# Predictions of a model fitted to DFT for known or invented materials (not simulated directly)

Y2VO5 in #62 by ML-r²SCANh (remark: without LO-TO splitting) → highest-frequency Γ mode without LO–TO splitting 845 cm⁻¹
Cu2CaO3 in #15 by ML-r2SCAN (remark: without LO-TO splitting) → highest-frequency Γ mode without LO–TO splitting 629 cm⁻¹
LaZn2Al in #143 by ML-r2SCAN (remark: without LO-TO splitting) → highest-frequency Γ mode without LO–TO splitting 277 cm⁻¹
NaTbSe2 in R-3m by ML-r2SCAN (remark: without LO-TO splitting) → highest-frequency Γ mode without LO–TO splitting 192 cm⁻¹
SrSO4 in #181 by ML-r2SCAN (remark: without LO-TO splitting) → highest-frequency Γ mode without LO–TO splitting 1188 cm⁻¹
Mg4Au2In in #166 by ML-r2SCAN (remark: without LO-TO splitting) → highest-frequency Γ mode without LO–TO splitting 245 cm⁻¹
Cs3GaGe3PdF24 in Pmm2 by ML-r²SCAN+U (remark: without LO-TO splitting) → highest-frequency Γ mode without LO–TO splitting 736 cm⁻¹
InHf2GeTe2 in #194 by ML-r²SCAN+rVV10 (remark: without LO-TO splitting) → highest-frequency Γ mode without LO–TO splitting 221 cm⁻¹
LiMnO2 in #14 by ML-r²SCANh (remark: without LO-TO splitting) → highest-frequency Γ mode without LO–TO splitting 662 cm⁻¹
Cs2Tl2Ga2S5 in R3m by ML-r2SCAN (remark: without LO-TO splitting) → highest-frequency Γ mode without LO–TO splitting 366 cm⁻¹
CsTiAgSbPt in #19 by ML-r2SCAN (remark: without LO-TO splitting) → highest-frequency Γ mode without LO–TO splitting 258 cm⁻¹
AlBS3 in #182 by ML-r2SCAN (remark: without LO-TO splitting) → highest-frequency Γ mode without LO–TO splitting 878 cm⁻¹